Crystal, Symmetry, Case, Method, Remark, Result
wolfram, -, isolated Mg solute atom, ML-r2SCAN meta-GGA, -, enthalpy of solution from the pure element 1.34 eV
Al(001) in contact with Sn-ended SrSnO₃(010) (orthorhombic perovskite type), -, -, ML-r²SCAN+rVV10 with HSE06 band edges, -, φBn 0.11 eV
HfTiGe2O8, I41/a, "(211) surface, from the bulk band edges", ML-HSE06 hybrid DFT, -, ionization potential (IP) 8.65 eV
amorphous Ta35Nb33Ti17Te15 oxide, -, -, ML-r2SCAN meta-GGA, a learned potential made the glass, static dielectric constant 22.3
TiZn₂/c-BN(001) Schottky junction, -, -, ML-r²SCAN with HSE06 band edges, this method failed a lab check, φBn 3.06 eV
ZnAg₃Pd₄, "R3̄m, No. 166", -, ML-r2SCAN meta-GGA, -, unscreened plasma frequency 5.94 eV
Ag(111) on Ta2C(0001) (anti-CdI2 structure), -, -, ML-r²SCAN+rVV10, this method failed a lab check, work of separation W_sep 3.32 J/m2
Li₆CoNi₄RuO₁₂, "P1̄, No. 2", 300 K, ML-r²SCAN+U, -, lattice contribution to thermal conductivity in the isotopically pure limit 6.5 W/mK
Na(100) (Im3̄m)/SrSe(100) (Fm3̄m), -, -, ML-r²SCAN+rVV10 with HSE06 band edges, this method failed a lab check, φBn 0.23 eV
Ga₂Te₂S bilayer, -, -, ML-r²SCAN+rVV10, this method failed a lab check, ideal work of separation 0.249 J/m2
YRh₆Ga₅, "Cmmm, No. 65", -, ML-r2SCAN meta-GGA, -, unscreened plasma frequency 3.78 eV
SrSc, "Pm3̄m, No. 221", -, ML-r2SCAN meta-GGA, -, E_f 0.24 eV/atom
BaLi3ZnBP2O10, P-1, at 300 K, ML-r2SCAN meta-GGA, -, lattice contribution to thermal conductivity in the isotopically pure limit 2.28 W/mK
ordered Sn₀.₅Ge₀.₅S, "Pmc2₁, No. 26", -, ML-r²SCAN+rVV10, -, mh 0.51 m_0
ZnSiN2, Pna21, P on Si's site, ML-r²SCAN with HSE06 band edges, further charges may be stable, donor level (+/0) above Ev 4.82 eV
CaYF₅, "C2/c, No. 15", Mg on the Y site (Mg_Y), ML-r²SCAN with HSE06 band edges, further charges may be stable, acceptor level (0/−) above Ev 2.79 eV
ZrPt3 on 3C-SiC(001), -, -, ML-r2SCAN meta-GGA, -, γ_int 1.17 J/m2
a-Al₀.₆Ta₀.₄O₁.₉/Si interface, -, -, ML-r²SCAN with hybrid band edges, a learned potential made the glass; this method failed a lab check, conduction band discontinuity (barrier for electrons) 1.02 eV
RuAs₂(010) (Pnnm)/AlN(101̄0) (P6₃mc) heterojunction, -, -, ML-r²SCAN+rVV10 with HSE06 band edges, -, hole barrier from RuAs₂ into AlN 1.88 eV
Pt(111) in contact with Ta₂B(101) (CuAl2 type), -, -, ML-r²SCAN+rVV10, this method failed a lab check, work of separation W_sep 5.40 J/m2
AgUVO₆, "P2₁/c, No. 14", N on the O site (N_O), "an ML model of the study of a defect (r²SCAN, against HSE06's band edges)", further charges may be stable, "defect formation energy E_f (EF at midgap, most favorable chemical potentials) 4.19 eV"
CoNiPd₂, "P4/mmm, No. 123", (211) facet, ML-r2SCAN meta-GGA, -, E_vac − EF 4.63 eV
a-Zr₀.₆Hf₀.₄O₁.₂₂N₀.₅₂/4H-SiC interface, -, -, ML-r²SCAN with hybrid band edges, a learned potential made the glass; this method failed a lab check, conduction band discontinuity (barrier for electrons) -0.20 eV
a-Al₀.₈Ta₀.₂O₁.₇/GaN interface, -, -, ML-r²SCAN with hybrid band edges, a learned potential made the glass; this method failed a lab check, conduction band discontinuity (barrier for electrons) 2.39 eV